ML-r2SCAN meta-GGA predicts that Ti3Sc4Al [P4/mmm] has an electronic density of states at the Fermi level N(EF) of 0.80 per eV per atom.
ML-r2SCAN meta-GGA gives YCoRuAs2 [I-4m2] an electronic density of states at the Fermi level N(EF) of 0.426 per eV per atom.
ML-r2SCAN meta-GGA gives MgHfZr [I4mm] an electronic density of states at the Fermi level N(EF) of 0.570 per eV per atom.
ML-r2SCAN meta-GGA gives U3Ru2Rh [I-4] an electronic density of states at the Fermi level N(EF) of 1.14 per eV per atom.
ML-r2SCAN meta-GGA gives Zn8PdPtRh2 [P4mm] an electronic density of states at the Fermi level N(EF) of 0.278 per eV per atom.
ML-r2SCAN meta-GGA predicts that WRh6Zn5 [Cmmm] has an electronic density of states at the Fermi level N(EF) of 0.334 per eV per atom.
ML-r2SCAN meta-GGA predicts that Co3Ga4 [I4/mmm] has an electronic density of states at the Fermi level N(EF) of 0.365 per eV per atom.
ML-r2SCAN meta-GGA gives ScMo2Al [F-43m] an electronic density of states at the Fermi level N(EF) of 0.095 per eV per atom.
ML-r2SCAN meta-GGA predicts that Bi2IrSi6 [Pc] has an electronic density of states at the Fermi level N(EF) of 0.236 per eV per atom.
ML-r2SCAN meta-GGA predicts that Sc2Ni3In9 [Cmcm] has an electronic density of states at the Fermi level N(EF) of 0.354 per eV per atom.
ML-r2SCAN meta-GGA gives Cu2AuSbS4 [I-42m] an electronic density of states at the Fermi level N(EF) of 0.0325 per eV per atom.
ML-r2SCAN meta-GGA predicts that Ca8Co2Ni3Ge2 [P3m1] has an electronic density of states at the Fermi level N(EF) of 0.546 per eV per atom.
ML-r2SCAN meta-GGA predicts that Zr3N [R-3c] has an electronic density of states at the Fermi level N(EF) of 0.77 per eV per atom.
ML-r2SCAN meta-GGA gives YNiSn6 [P4/mmm] an electronic density of states at the Fermi level N(EF) of 0.448 per eV per atom.
ML-r2SCAN meta-GGA gives FeMn3Si2S8 [R3m] an electronic density of states at the Fermi level N(EF) of 0.199 per eV per atom.
ML-r2SCAN meta-GGA predicts that Sc4CuN2 [Cmcm] has an electronic density of states at the Fermi level N(EF) of 0.443 per eV per atom.
ML-r2SCAN meta-GGA predicts that PdScSn4 [I-4m2] has an electronic density of states at the Fermi level N(EF) of 0.448 per eV per atom.
ML-r2SCAN meta-GGA predicts that PtAuAl2 [P4/mmm] has an electronic density of states at the Fermi level N(EF) of 0.240 per eV per atom.
ML-r2SCAN meta-GGA gives Ga4Cu3NiGe4 [Cm] an electronic density of states at the Fermi level N(EF) of 0.281 per eV per atom.
ML-r2SCAN meta-GGA gives Zr2NiPd [P4/mmm] an electronic density of states at the Fermi level N(EF) of 0.91 per eV per atom.
ML-r2SCAN meta-GGA predicts that LaSc4CuSb5 [Cmmm] has an electronic density of states at the Fermi level N(EF) of 0.254 per eV per atom.
ML-r2SCAN meta-GGA gives Ta2NbSn8 [C2/m] an electronic density of states at the Fermi level N(EF) of 0.383 per eV per atom.
ML-r2SCAN+rVV10 gives Sr2PrAg3Sb4 [P-4m2] an electronic density of states at the Fermi level N(EF) of 0.241 per eV per atom.
ML-r2SCAN meta-GGA gives Y4Pd3V [Pmm2] an electronic density of states at the Fermi level N(EF) of 0.652 per eV per atom.